A fitted model's guesses for materials that may not exist (not simulated directly).

Task: estimate the ML-DFT-r2SCAN result for the (10-1) face of Ag2O4Sr in P1 (from the bulk band edges).
Answer: ionization energy 5.64 eV

Q: What does ML-DFT-r2SCAN give for glassy (SiO2)0.545(TiO2)0.318(Ta2O5)0.136 (remark: a learned potential made the glass)?
A: The formation energy is -2.93 eV/atom.

Q: What does ML-DFT-r2SCAN give for Zn(OH)Br in P63mc?
A: The electronic permittivity is 3.47.

Task: estimate the ML-DFT-r2SCAN result for ordered CdTe0.2Se0.8 in C2/c.
Answer: shear modulus 15.3 GPa

Q: What does ML-r2SCAN+rVV10 with HSE06 band edges give for the Sr_{Bi} defect in BiSe5Sr2Y in Cm (remark: further charges may be stable)?
A: The transition level above valence band (0/-1) is 0.07 eV.

Q: What does ML-DFT-r2SCAN give for V3Mo2B6 in Cmmm?
A: The plasma frequency is 4.75 eV.

Q: What does ML-r2SCAN and r2SCAN+rVV10 give for ytterbium diiodide in P-3m1?
A: The static dielectric constant is 6.55.

Q: What does ML-HSE06+SOC give for In0.875Ga0.125As0.875P0.125/In0.9375Ga0.0625As0.625P0.375 on InP(001) (remark: this method failed a lab check)?
A: The electron barrier from the first layer into the second is 0.10 eV.

Task: estimate the ML model of a dielectric-dependent hybrid+SOC result for the β-(AlxGa1−x)2O3 (x = 0.75)–β-(AlxIn1−x)2O3 (x = 0.75) heterointerface on β-Ga2O3(001) (remark: this method failed a lab check).
Answer: hole barrier from the first layer into the second -0.04 eV

Q: What does ML-r2SCAN+rVV10 give for the monoclinic tungsten trioxide-type WO3(010)/Al(001) interface (remark: this method failed a lab check)?
A: The work of separation is 1.49 J/m².

Q: What does an ML model of a learned potential give for glassy Ge24Te76 (at.%)?
A: The density is 5.34 g/cm³.

Task: estimate the ML-DFT-r2SCAN result for an isolated Ti solute atom in aluminium.
Answer: heat of solution from its element -1.15 eV

Task: estimate the ML-DFT-HSE06 result for the (010) face of Al10O16Zn in Cm (from the bulk band edges).
Answer: ionization energy 8.10 eV

Q: What does ML-DFT-r2SCAN give for the (121) surface of Ho2Er2ThPt4 in Immm?
A: The surface energy is 1.14 J/m².

Q: What does ML-r2SCAN with HSE06's shift give for glassy (SiO2)0.645(SrO)0.262(B2O3)0.093 (remark: a learned potential made the glass; this method failed a lab check)?
A: The predicted Tauc gap is 6.58 eV.

Q: What does ML-DFT-r2SCAN give for the (110) face of Co2Ga3Ho in Cmcm?
A: The surface energy is 1.49 J/m².

Task: estimate the ML-DFT-r2SCAN result for GaLi2Mo4O16Rb3 in I-42d.
Answer: electron effective mass 6.9 electron masses

Q: What does ML-r2SCAN+rVV10 with HSE06 band edges give for a RuAl(110) contact to single-layer TiS3 (remark: this method failed a lab check)?
A: The electron barrier is 0.04 eV.

Q: What does ML-r2SCAN+rVV10 give for PtSeTe in P3m1?
A: The bulk modulus is 56 GPa.

Q: What does ML-DFT-r2SCAN give for crystalline CdTi on amorphous ZrO2 with 4.5 O/nm² between them (remark: a learned potential made the glass)?
A: The unrelaxed work of separation is 3.68 J/m².

Task: estimate the ML-r2SCAN+U result for the V_{Fe}× defect in BaFeO3 in Pnma (Fe-rich conditions).
Answer: formation energy 6.43 eV

Task: estimate the ML-DFT-r2SCAN result for the (100) surface of CrFe14Zn in Cmmm.
Answer: work function 4.74 eV

Q: What does ML-HSE06+SOC give for Al0.375Ga0.625As/AlAs0.1875P0.8125 on InAs(001) (remark: this method failed a lab check)?
A: The electron barrier from the first layer into the second is -0.08 eV.

Task: estimate the ML-r2SCAN+rVV10 result for CdLa6Sb2 in I422.
Answer: formation energy -0.76 eV per atom